Estimates from a network trained on simulations:

RaWOF₄ [Fdd2, no. 43]
functional: ML-r²SCAN+U and HSE06
optical dielectric constant: 2.97

Sr₂LaRuO₆ [R3̄, no. 148]
functional: ML-HSE
optical dielectric constant: 4.74

KVH₃C₄NO₄ [C2, no. 5]
functional: ML-HSE
optical dielectric constant: 2.89

PrOCl [P4/nmm]
functional: ML-r²SCAN
optical dielectric constant: 4.02

SrCuV2O7 [Pnma]
functional: ML-r²SCAN
optical dielectric constant: 4.21

MgCd₆In₃Sb₃Se₁₃ [C2/c, no. 15]
functional: ML-r²SCAN
high-frequency dielectric constant ε_∞ (r2SCAN): 10.0

MnFeO(BiO₃) [Pnma, no. 62]
functional: ML-r²SCAN+U and HSE06
optical dielectric constant: 5.63

Bi3HoSe6 [P21/m]
functional: ML-HSE
optical dielectric constant: 11.5